Learned estimates of DFT results (not calculations):

According to ML-r2SCAN, BiNbGeSe3 (P2_1/m, #11) has an estimated VBM–CBM gap of 0.00 eV.
At the ML-r2SCAN level, hafnium silicate with a Pt3Ni overlayer, with 4.5 O/nm² at the interface (remark: a learned potential made the glass; this method failed a lab check) shows a gate electrode EWF of 6.08 eV.
At the ML-r2SCAN+rVV10 level, ordered Mg0.5Cd0.375Hg0.125Te (P-4b2, #117) (absolute temperature 300 K) shows a κL (isotopically pure) of 1.81 W/(m K).
At the ML-r2SCAN level, amorphous Al54Fe46 oxynitride with 11% N (remark: a learned potential made the glass) shows a static relative permittivity of 11.5.
According to ML-r2SCAN with HSE06 band edges, LaRh2/3C-SiC(110) (remark: this method failed a lab check) has a φBn of 0.72 eV.
At the ML-r2SCAN level, the cesium cobalt nickel oxide Cs3Co2Ni6O17 (C2/m, #12) shows an E_f of -1.17 eV atom⁻¹.
According to ML-r2SCAN, Au3Mo on amorphous SiO2 (remark: a learned potential made the glass) has a work per unit area to separate the interface without relaxation of 0.11 J/m2.
According to ML-HSE06 + spin-orbit coupling, an indium phosphide/Al0.75Ga0.25As0.25Sb0.75 heterostructure grown on InP(110) (remark: this method failed a lab check) has a ΔEv (InP relative to Al0.75Ga0.25As0.25Sb0.75) of -0.83 eV.